# Machine-learning estimates

crystal; space group; system; method; remark; result
Hg0.6875Cd0.0625Mg0.25S0.6875Te0.3125/In0.4375Al0.5625As on InP(001); -; -; ML-HSE06+SOC; this method failed a lab check; band offset CBM(In0.4375Al0.5625As) − CBM(Hg0.6875Cd0.0625Mg0.25S0.6875Te0.3125) 0.96 eV
tetragonal LaOCl(001)/tetragonal BaAu2O4(100) interface; -; -; ML-r2SCAN+rVV10 with HSE06 band edges; -; band offset VBM(LaOCl) − VBM(BaAu2O4) -0.72 eV
RbCaF6; No. 148; -; ML-r2SCAN; without LO-TO splitting; highest optical phonon frequency at Γ 549 cm^-1
AgGeSbO5; No. 15; N incorporated on the O sublattice; ML-DD-RSH-CAM; further charges may be stable; E(0/-) - E_VBM 2.34 eV
Ba4Be4Ge19; I-43m; -; ML-r2SCAN; -; shear modulus of elasticity 53 GPa
InP/In0.25Al0.625Ga0.125As heterojunction grown on Ge(110); -; -; ML-HSE06+SOC; this method failed a lab check; band offset VBM(InP) − VBM(In0.25Al0.625Ga0.125As) -0.03 eV
amorphous Sn5Te62S33; -; -; ML-r2SCAN+rVV10; a learned potential made the glass; Young modulus 18.5 GPa
chalcopyrite AgAlTe2(110) on a mullite-type Bi2Al4O9(010) substrate; -; -; ML-r2SCAN+rVV10; this method failed a lab check; ideal work of separation 0.54 J/m2
orthorhombic Ag2BaSnSe4(100) on a tetragonal Sr3SiO5(101) substrate; -; -; ML-r2SCAN+rVV10; this method failed a lab check; ideal work of separation 0.95 J/m2
glassy SiN0.053 (ρ = 2.618 g/cm³); -; -; ML-r2SCAN+rVV10; a learned potential made the glass; Young modulus 136 GPa
Ta4TiRh; Cmmm; -; ML-r2SCAN; -; Drude plasma frequency 4.59 eV
amorphous Si59Ca41 oxynitride with 42% N; -; -; ML-r2SCAN+rVV10; a learned potential made the glass; mass per unit volume 2.89 g/cm3
CuTi(VO4)2; No. 11; -; ML-r2SCAN; -; hole effective mass mh* 8.6 m_e
(21-31) Th2GeTe surface; No. 166; -; ML-r2SCAN+rVV10; -; surface energy 1.12 J/m2
Mg7PbTi8O24; I-4m2; (001) surface; ML-r2SCAN; -; surface energy 0.97 J/m2
InAs/InAs1−xPx (x = 0.375) heterojunction grown on GaSb(001); -; -; ML-HSE06+SOC; this method failed a lab check; band offset CBM(InAs0.625P0.375) − CBM(InAs) 0.18 eV
Ba4LaAsS4; No. 87; neutral missing S atom, S-rich; ML-r2SCAN+rVV10; -; defect formation enthalpy ΔHf 4.97 eV
a-Si0.8Ti0.2O2/Si; -; -; ML-r2SCAN with hybrid band edges; "a learned potential made the glass; this method failed a lab check"; band offset CBM(Si0.8Ti0.2O2) − CBM(Si) 1.71 eV
ordered CaTe0.75Se0.25; No. 215; temperature: 300; ML-r2SCAN+rVV10; -; isotopically pure average lattice thermal conductivity at 300 K (r2SCAN, BTE) 1.99 W/mK
amorphous Sn46Bi19Si18Ge17 oxide; -; -; ML-r2SCAN+rVV10; a learned potential made the glass; mass per unit volume 5.80 g/cm3
diamond(111) covered by Ta3B4; -; -; ML-r2SCAN; -; interface energy 3.63 J/m2
2L-GaSnTe; -; -; ML-r2SCAN+rVV10; this method failed a lab check; W_sep 0.243 J/m2
AgMg(110)/GaPO4(01−12) interface; -; -; ML-r2SCAN+rVV10; this method failed a lab check; ideal work of separation 1.35 J/m2
Ta5PdSb2; No. 140; -; ML-r2SCAN; -; Drude plasma frequency 2.91 eV
Sr2Au3ZnIn4; No. 115; -; ML-r2SCAN; -; Drude plasma frequency 5.29 eV
CuAs4Te4; No. 55; -; ML-r2SCAN+rVV10; -; shear modulus of elasticity 11.6 GPa
monolayer PtTe2 on PdBi2; -; -; ML-r2SCAN+rVV10; -; unrelaxed work of separation W_sep 0.46 J/m2
(10-14) TiTa4S10 surface; No. 160; -; ML-r2SCAN; -; E_vac − EF 5.60 eV
cubic AgIn5S8; -; Sr incorporated on the Ag sublattice; ML-HSE06; further charges may be stable; E(+/0) - E_VBM 0.90 eV
TiRu on Ge(110); -; -; ML-r2SCAN with HSE06 band edges; this method failed a lab check; electron injection barrier 0.48 eV
TiSi2(010) [Fddd] on a chalcopyrite CaGeN2(001) substrate; -; -; ML-r2SCAN+rVV10; this method failed a lab check; ideal work of separation 2.69 J/m2
glassy silicon-antimony-tellurium-selenium (5 at.% Si, 45 at.% Sb, 21 at.% Te and 29 at.% Se); -; -; ML-r2SCAN with HSE06's shift; "a learned potential made the glass; this method failed a lab check"; predicted optical band gap (Tauc) 0.77 eV